Machine-learning estimates for possibly hypothetical materials (not simulated directly)

## glassy Al<sub>27.7</sub>P<sub>8.8</sub>O<sub>63.5</sub>
ML-DFT (r2SCAN) results
remark: a learned potential made the glass
static dielectric constant: 6.71

## YCo2GeN in Cmcm, (011) surface
ML-DFT (r2SCAN) results
surface energy: 1.77 J/m²

## SnSb<sub>2</sub>F<sub>8</sub> in C2/m
ML-DFT (r2SCAN) results
electronic permittivity by r2SCAN: 3.07

## CaAl<sub>2</sub>O<sub>4</sub> in P2<sub>1</sub>/m, La dopant on a Ca site
ML-DD-RSH-CAM results
remark: further charges may be stable
transition level above valence band (+1/0): 7.41 eV

## MgIn<sub>2</sub>HfO<sub>6</sub> in R3, single Hf ↔ Mg site swap, charge: 0
ML-DFT (r2SCAN) results
energy to exchange two nearby atoms: 0.73 eV

## SrHfO3/KNbO3 on SrTiO3(001)
an ML model of a dielectric-dependent hybrid+SOC results
remark: this method failed a lab check
electron barrier from the first layer into the second: -3.12 eV

## GaN(0001)/RhSn interface
ML-r2SCAN with HSE06 band edges results
remark: this method failed a lab check
electron barrier: 0.83 eV

## SmNaTe<sub>2</sub> in P-42<sub>1</sub>m, neutral Te vacancy, in the tellurium-rich limit
ML-r2SCAN+rVV10 results
defect formation energy: 4.15 eV

## orthorhombic BeSiN<sub>2</sub>(010)/rhombohedral InSe(0001) junction
ML-r2SCAN+rVV10 with HSE06 band edges results
valence offset (film less substrate): -1.64 eV

## Al<sub>2</sub>TiSe<sub>5</sub> in C2/c
ML-DFT (r2SCAN) results
static permittivity: 47.2

## TaAlV<sub>2</sub>S<sub>3</sub>O<sub>15</sub> in P-1
ML-DFT (r2SCAN) results
static permittivity: 8.9

## interface of In<sub>x</sub>Ga<sub>1−x</sub>P (x = 0.5) with In<sub>x</sub>Al<sub>1−x</sub>P (x = 0.0625), (110) orientation, at the in-plane lattice constant of AlAs
ML-HSE06+SOC results
remark: this method failed a lab check
electron barrier from the first layer into the second: -0.26 eV